In place of calculations or measurements, all entries below give a machine-learned model's estimate of what the named method would yield. Some random noise has been added.

For the relaxed adhesion energy (work per area to split the interface, minimized over which surface keeps the impurity) for the Bi(0001)/Nb2O5(111) (B-type pentoxide structure) interface after the addition of a sheet density of 2.0e14 H atoms per cm² (remark: this method failed a lab check: a work of adhesion's change between two substrates), the surrogate r2SCAN+rVV10 value is about 0.5 J/m².
The relaxed work of separation (impurity left on the energetically preferred surface) that surrogate r2SCAN assigns to a layer of Cu(111) on a substrate of In2O3(0001) (corundum structure) with 6.4e14 Cl atoms per square centimetre sandwiched between them (remark: not checked against measurements) is 0.1 J/m2.
This section concerns a defect pair in litharge-type SnO with As substituting for O next to Bi occupying one O site, whose association energy (energy released on pairing, with all species neutral) in surrogate HSE06 is 0.9 eV.
In this work, the incremental binding energy (separate cluster and interstitial minus the combined complex, all neutral) for a single Pd interstitial bound to the vacancy-centred Ga2V cluster in germanium at the surrogate HSE06 level is 3.0 eV.
